# Predictions of a model fitted to DFT for real and hypothetical materials

Formula & Theory & Estimated energy gap of the first layer [eV] \\
\hline
In$_x$Ga$_{1-x}$As (x = 0.75)/In$_{0.5625}$Al$_{0.4375}$As$_{0.4375}$P$_{0.5625}$ heterojunction grown on GaAs$_{0.75}$Sb$_{0.25}$(001) & ML-HSE06+SOC & 0.47 \\
In$_{0.6875}$Ga$_{0.3125}$As$_{0.6875}$Sb$_{0.3125}$/In$_{0.4375}$Al$_{0.5625}$As$_{0.75}$Sb$_{0.25}$ heterojunction grown on GaSb(001) & ML-HSE06+SOC & 0.14 \\
AlP$_{1-x}$Sb$_x$ (x = 0.5)/In$_x$Al$_{1-x}$As (x = 0.375) heterojunction grown on GaP$_{0.3125}$Sb$_{0.6875}$(001) & ML-HSE06+SOC & 1.4 \\
ZnSe$_{1-x}$Te$_x$ (x = 0.3125)/In$_{0.1875}$Ga$_{0.8125}$As$_{0.25}$P$_{0.75}$ heterojunction grown on GaAs(001) & ML-HSE06+SOC & 1.8 \\
In$_{0.125}$Ga$_{0.875}$As$_{0.1875}$Sb$_{0.8125}$/Ge heterojunction grown on InAs(001) & ML-HSE06+SOC & 0.39 \\
Hg$_{0.25}$Zn$_{0.25}$Mg$_{0.5}$Se/Zn$_{0.3125}$Mg$_{0.6875}$Se$_{0.4375}$Te$_{0.5625}$ heterojunction grown on In$_{0.9}$Ga$_{0.1}$As(110) & ML-HSE06+SOC & 1.7 \\
In0.0625Ga0.9375As/In0.125Al0.875P on GaAs(001) & ML-HSE06+SOC & 1.2 \\
In$_{0.9375}$Ga$_{0.0625}$As$_{0.375}$P$_{0.625}$/InAs heterojunction grown on InP(001) & ML-HSE06+SOC & 1.0 \\
In$_{0.6875}$Al$_{0.3125}$As$_{0.25}$P$_{0.75}$/In$_{0.375}$Al$_{0.625}$As$_{0.875}$Sb$_{0.125}$ heterojunction grown on In$_{0.375}$Al$_{0.625}$As(001) & ML-HSE06+SOC & 1.8 \\
MgS$_{1-x}$Se$_x$ (x = 0.875)/Al$_{0.125}$Ga$_{0.875}$As$_{0.625}$Sb$_{0.375}$ heterojunction grown on Zn$_{0.625}$Cd$_{0.375}$Se(001) & ML-HSE06+SOC & 3.6 \\
Si0.9375Ge0.0625/Si0.15625Ge0.84375 on Si(001) & ML-HSE06+SOC & 1.1 \\
In$_{0.125}$Al$_{0.3125}$Ga$_{0.5625}$As/GaAs$_{1-x}$P$_x$ (x = 0.5625) heterojunction grown on Ge(001) & ML-HSE06+SOC & 1.6 \\
Si$_{0.25}$Ge$_{0.71875}$Sn$_{0.03125}$/Si$_{1-x}$Ge$_x$ (x = 0.6875) heterojunction grown on Si(110) & ML-HSE06+SOC & 0.38 \\
MgS$_{1-x}$Te$_x$ (x = 0.5625)/ZnS$_{0.375}$Se$_{0.3125}$Te$_{0.3125}$ heterojunction grown on Ge(110) & ML-HSE06+SOC & 1.8 \\
Al0.875Ga0.125As0.0625P0.9375/GaP on AlP(110) & ML-HSE06+SOC & 2.2 \\
AlP$_{1-x}$Sb$_x$ (x = 0.9375)/GaAs$_{1-x}$Sb$_x$ (x = 0.8125) heterojunction grown on Hg$_{0.25}$Cd$_{0.75}$S(001) & ML-HSE06+SOC & 1.1 \\
InP/In0.5625Al0.4375As on InAs0.0625P0.9375(110) & ML-HSE06+SOC & 1.4 \\
In$_x$Ga$_{1-x}$As (x = 0.6875)/In$_{0.25}$Al$_{0.75}$As$_{0.3125}$P$_{0.6875}$ heterojunction grown on GaAs(001) & ML-HSE06+SOC & 0.52 \\
GaAs0.9375P0.0625/InAs on GaAs(001) & ML-HSE06+SOC & 1.3 \\
GaSb/Al$_{0.875}$Ga$_{0.125}$As$_{0.1875}$P$_{0.8125}$ heterojunction grown on InP(001) & ML-HSE06+SOC & 0.6 \\
Al0.375Ga0.625N/Cd0.25Zn0.75O on Al0.1875Ga0.8125N(0001) & ML-HSE06+SOC & 3.9 \\
In$_{0.375}$Al$_{0.0625}$Ga$_{0.5625}$As$_{0.125}$Sb$_{0.875}$/In$_x$Ga$_{1-x}$P (x = 0.75) heterojunction grown on InP(001) & ML-HSE06+SOC & 0.43 \\
In$_{0.3125}$Ga$_{0.6875}$As$_{0.4375}$P$_{0.5625}$/In$_{0.4375}$Ga$_{0.5625}$As$_{0.4375}$P$_{0.5625}$ heterojunction grown on GaAs(001) & ML-HSE06+SOC & 1.5 \\
In$_{0.375}$Ga$_{0.625}$As$_{0.8125}$Sb$_{0.1875}$/In$_x$Al$_{1-x}$P (x = 0.8125) heterojunction grown on InP(110) & ML-HSE06+SOC & 0.48 \\
In$_{0.375}$Ga$_{0.625}$As$_{0.8125}$Sb$_{0.1875}$/AlAs$_{1-x}$Sb$_x$ (x = 0.3125) heterojunction grown on In$_{0.375}$Al$_{0.625}$As(001) & ML-HSE06+SOC & 0.52 \\
Zn$_x$Cd$_{1-x}$Se (x = 0.1875)/InAs$_{1-x}$P$_x$ (x = 0.8125) heterojunction grown on InP(001) & ML-HSE06+SOC & 1.4 \\
Al$_x$Ga$_{1-x}$P (x = 0.75)/Al$_{0.125}$Ga$_{0.875}$As$_{0.5625}$Sb$_{0.4375}$ heterojunction grown on GaAs(001) & ML-HSE06+SOC & 1.9 \\
Si$_{0.53125}$Ge$_{0.375}$Sn$_{0.09375}$/ZnS$_{1-x}$Se$_x$ (x = 0.375) heterojunction grown on GaAs(001) & ML-HSE06+SOC & 0.8 \\
In$_{0.1875}$Al$_{0.625}$Ga$_{0.1875}$As/In$_{0.1875}$Ga$_{0.8125}$As$_{0.5625}$Sb$_{0.4375}$ heterojunction grown on GaAs(001) & ML-HSE06+SOC & 1.9 \\
AlAs$_{1-x}$Sb$_x$ (x = 0.125)/Si$_{1-x}$Ge$_x$ (x = 0.3125) heterojunction grown on InP(001) & ML-HSE06+SOC & 1.5 \\
In$_{0.125}$Al$_{0.8125}$Ga$_{0.0625}$N/Al$_x$Ga$_{1-x}$N (x = 0.625) heterojunction grown on GaN(0001) & ML-HSE06+SOC & 4.2 \\
Al0.125Ga0.875As0.25P0.75/In0.0625Ga0.9375P on GaP(001) & ML-HSE06+SOC & 2.0 \\